Surrogate-model predictions

Compound; Functional; Remark; Work of separation [J/m²]
Pm-3m VRh3(100)/Pnma PtSi(100) interface; ML-r2SCAN+rVV10; -; 4.21
P-6m2 WC(10-10)/Im-3m Nb(110) interface; ML-r2SCAN+rVV10; -; 5.77
Y(0001) on a TiO2-terminated BaTiO3(001) (cubic perovskite type) substrate; ML-r2SCAN+rVV10; this method failed a lab check: a work of adhesion's change between two substrates; 3.05
I4/mmm Sr2TiO4(001)/P-3m1 Sm2O2Se(01-11) interface; ML-r2SCAN+rVV10; -; 0.9
R-3c Ga2O3(01-12)/Pca2_1 ZrO2(110) interface; ML-r2SCAN+rVV10; -; 1.64
P6/mmm SrAg5(0001) on P63/mmc Tm(0001); ML-r2SCAN+rVV10; -; 2.56
C2/c Cu6Sn5(001)/Cmcm ScGe2(010) interface; ML-r2SCAN+rVV10; -; 2.04
Pnma CaTiO3(100) on R-3 ZnSnF6(01-12); ML-r2SCAN+rVV10; -; 1.08
P2_1/m HfTe3(001)/P6/mmm SrAg5(0001) interface; ML-r2SCAN+rVV10; -; 1.1
R-3m CaCN2(11-20)/I4_1/a CaMoO4(101) interface; ML-r2SCAN+rVV10; -; 0.81
P6/mmm ZrB2(10-11)/Pm-3m TiRu(110) interface; ML-r2SCAN+rVV10; -; 4.8
Fddd TiGe2(111)/P6_3/mmc Co(0001) interface; ML-r2SCAN+rVV10; -; 2.92